the fcc Au (100)/tetragonal KN3 (112) contact was studied in ML-r2SCAN+rVV10 with HSE06 band edges (remark: this method failed a lab check), where its electron barrier equals 3.48 eV.